Estimates only: a machine-learned model predicted what each named method would give, and no value below is a calculation or measurement. Some random noise has been added.

If you need the defect binding energy (pair and separate parts all uncharged, positive means bound) for As occupying one Mo site and an added Ru atom on top of the layer on neighbouring sites in monolayer MoSe2, estimated HSE06 gives about 3.7 eV.
For reference, the estimated r2SCAN work of separation (relaxed separated slabs minus the joined interface, per unit area, with the impurity on its preferred side) for the Ru(0001)-on-SrO(110) (rock salt structure) interface carrying a sheet density of 1.3e15 Si atoms per cm² (remark: not checked against measurements) is 1.8 J/m2.
System: Bi on the O sublattice paired with Be occupying one La site at nearest-neighbour distance in La2O3 (P-3m1); functional: estimated HSE06; pairing energy (isolated neutral defects minus neutral pair, positive if bound): 2.98 eV.
Our estimated r2SCAN estimate of the segregation energy (best interface site versus semiconductor bulk, negative values favour pile-up) for the Ti interstitial at an interface site in the Sb/Si(001) stack (remark: an idealized interface) is -0.9 eV.
System: an interface between NiSi2 and SiGe(110) containing an extra Zr atom between lattice sites (remark: an idealized interface); functional: estimated r2SCAN; segregation energy per atom (most stable interface position minus a position inside the semiconductor): -2.45 eV.
For the relaxed adhesion energy (work per area to split the interface, minimized over which surface keeps the impurity) of Co(0001) on Y2O3(110) (bixbyite structure) with Mg at 11.4 atoms per nm² trapped beneath the film (remark: this method failed a lab check: a work of adhesion's change between two substrates), estimated r2SCAN+rVV10 yields 0.9 J/m2.
Note that the estimated HSE06 binding energy (drop in energy from two distant neutral defects to one neutral pair) for a defect pair in germanium with substitutional H on the Ge site next to an extra Nb atom between lattice sites is 2.4 eV.
The estimated r2SCAN prediction for the segregation energy (minimum dopant energy over interface sites minus its energy within the semiconductor) of a single S atom replacing Ge at an interface site in the Li (bcc)/Ge(110) stack (remark: an idealized interface) is about -3.7 eV.
Estimated HSE06 puts the association energy (energy released on pairing, with all species neutral) for a defect pair in SiGe, ordered as zinc blende (the real alloy is random) with one vanadium atom in place of a host Si atom next to a single Br atom replacing Si at 1.5 eV.
The value we adopt for the estimated HSE06 complex binding energy (sum of the two neutral formation energies minus that of the neutral pair) of a defect pair in β-Ga2O3 with an interstitial Na atom next to substitutional B on the Ga site is about 2.1 eV.
For the S_i defect and an extra Ru atom between lattice sites on neighbouring sites in Ge (Fd-3m) (remark: all defects neutral), the defect-pair binding energy at the estimated HSE06 level of theory is 0.8 eV.
The value we adopt for the estimated HSE06 incremental binding energy (separate cluster and interstitial minus the combined complex, all neutral) of the complex formed when the Ag_i defect joins a single BV defect in silicon is 4.3 eV.
